These calculated values have been blurred a little, so none is exact

formula; space group; system; method; remark; result
α-quartz SiO2; -; substitutional C on the O site with one B atom in place of a host Si atom as its nearest neighbour; approximate HSE06; -; (0/-1) level measured from the valence band maximum 5.27 eV
wurtzite AlN; -; nearest-neighbour pair of the Zn_Al substitutional defect and the N monovacancy; approximate HSE06; -; ε(+1/0) − E_V 1.49 eV
A-type La2O3; -; Si atom occupying a La site next to an O atom at an interstitial site; approximate HSE06; the host may rearrange around Si_La–O_i(-3); position of the -1/-3 level above the VBM 4.58 eV
wurtzite GaN; P63mc; one Mn atom in place of a host Ga atom as a nearest neighbour of Sn on the Ga sublattice; approximate HSE06; -; transition level above valence band (+1/0) 1.02 eV